Estimated by a model fitted to DFT

formula, symmetry, system, functional, result
Si, Fd-3m, "vacancy-assisted Lu on Si sites (with V_Si) in the -1 charge state, diamond-cubic", ML-predicted HSE06, kinetic barrier to long-range diffusion 2.55 eV
NiSi2, Fm-3m, "S migration by the vacancy mechanism, fluorite-type, on Si's site, paired with a vacancy of Si", ML-r2SCAN, diffusion barrier 1.47 eV
wurtzite GaN, -, interstitially diffusing Co [+3], estimated r2SCAN, migration enthalpy 1.98 eV
GaAs, -, "vanadium hopping between interstitial positions, q = 0", estimated r²SCAN, migration barrier 1.13 eV